Output of a DFT surrogate.

Within ML-r2SCAN, against HSE06's band edges, Ag on Ga's site in Ga2TeS6 (space group P212121) is found to have a depth of the defect's deepest level from the nearer band edge of 1.1 eV.